{"compound": "TaCO4 (110)", "space_group": "P1", "method": "ML-RPBE", "RPBE ΔE_ads(*Cl) [eV]": 0.32}
{"compound": "hexagonal gallium nitride (11-20) on orthorhombic Ba5Sb4(100)", "method": "ML-r²SCAN+rVV10", "remark": "this method failed a lab check", "work of separation [J m-2]": 1.13}
{"compound": "germanium/In0.25Al0.75As0.875P0.125 heterojunction on a (001) GaAs substrate", "method": "ML-HSE06 + spin-orbit coupling", "remark": "this method failed a lab check", "conduction band step from Ge to In0.25Al0.75As0.875P0.125 [eV]": 0.10}
{"compound": "ZrGe on β-Ga2O3(100)", "method": "ML-r2SCAN", "interfacial energy [J m-2]": -2.39}
{"compound": "amorphous As17Ga13Ge12Te58", "method": "ML-r²SCAN+rVV10", "remark": "a learned potential made the glass", "mass density (ρ) [g/cm3]": 5.31}
{"compound": "Ta2BiS7 (20-1)", "space_group": "P21/m", "method": "ML-r²SCAN+rVV10", "γ_surf [J m-2]": 0.26}
{"compound": "IrGe contact to boron arsenide (001)", "method": "ML-r2SCAN", "interfacial energy [J m-2]": 0.85}
{"compound": "BaCo4Rh5", "space_group": "Pbam", "method": "ML-r2SCAN", "plasma energy [eV]": 3.65}
{"compound": "Ti3Y4S12", "space_group": "P-1", "system": "migration of the S vacancy, ion charge: -2, path: the easiest", "method": "ML-HSE06 on a learned potential's paths", "migration barrier [eV]": 1.05}
{"compound": "Sr2As2S5", "space_group": "Pca21", "system": "at 300 kelvin", "method": "ML-r²SCAN+rVV10", "κL (isotopically pure) [W/(m K)]": 0.83}
{"compound": "rhombohedral molybdenum disulfide (0001) deposited on rhombohedral RbSmO2(10-14)", "method": "ML-r²SCAN+rVV10 with HSE06 band edges", "remark": "4f levels left out", "valence band step from RbSmO2 to MoS2 [eV]": -0.07}
{"compound": "RuNi9TaLa6", "space_group": "I-43m", "method": "ML-r2SCAN", "shear modulus G [GPa]": 26.7}
{"compound": "HfCuF6 (102)", "space_group": "P-1", "system": "from the bulk band edges", "method": "ML-HSE06", "E_vac − E_VBM [eV]": 9.70}
{"compound": "B5H11C6N5O2", "space_group": "C2/c", "method": "ML-r²SCAN+rVV10", "predicted bandgap energy [eV]": 3.14}
{"compound": "SiGe (Ge content 84.375%)/GaAsSb (Sb content 31.25%) heterojunction on a (001) GaAs substrate", "method": "ML-HSE06 + spin-orbit coupling", "remark": "this method failed a lab check", "valence band step from GaAs0.6875Sb0.3125 to Si0.15625Ge0.84375 [eV]": 0.00}
{"compound": "crystalline Nb3TiN4 in contact with a-HfSiO4, interfacial oxygen 2 nm⁻²", "method": "ML-r2SCAN", "remark": "a learned potential made the glass", "unrelaxed work of separation [J m-2]": 2.26}